compound & method & electron barrier [eV] \\
\hline
Ru(0001)/SnO$_2$(100) stack & ML-r²SCAN+rVV10 with HSE06 band edges & 0.06 \\
TiN(001)/Cu$_2$O(111) stack & ML-r²SCAN+rVV10 with HSE06 band edges & 0.61 \\
Ag(001)/LiGaO$_2$(010) stack & ML-r²SCAN+rVV10 with HSE06 band edges & 1.82 \\
Ir(111)/BaO-terminated BaSnO$_3$(001) stack & ML-r²SCAN+rVV10 with HSE06 band edges & 0.33 \\
Cu(111)/Zr-terminated SrZrO$_3$(010) stack & ML-r²SCAN+rVV10 with HSE06 band edges & 2.06 \\
CuZn(110)/ScN(001) stack & ML-r²SCAN+rVV10 with HSE06 band edges & -0.10 \\
Cr(110)/SnO$_2$(101) stack & ML-r²SCAN+rVV10 with HSE06 band edges & -0.37 \\
Al$_3$Sc(111)/CaMoO$_4$(001) stack & ML-r²SCAN+rVV10 with HSE06 band edges & 0.47 \\